Output of a DFT surrogate for materials that may not exist (not calculations).

[ML-DFT (PBEsol)] Zr6Ga2Fe5RuPt3 (P-62m), (11-20) surface: surface formation energy = 2.25 J m-2
[ML-r²SCAN+rVV10] monolayer MoSe2 on NbC(100): Wad (unrelaxed) = 0.67 J m-2